Estimates, from a fitted model

For each compound: ML-estimated energy gap [eV]; ML-estimated Debye temperature Θ_D [K]
BaTi0.5Zr0.5Si3O9 | 4.58 533
AsI2.82F0.18 | 2.39 112
ErFe0.9Al0.1O3 | 2.21 481
La4Si3S6O6 | 4.22 337
PrSiAgS4 | 3.00 266
Rb6V2CoS9 | 1.55 189
Bi0.2In0.8TeCl | 1.70 154
Cs0.9K0.1EuS2 | 1.92 196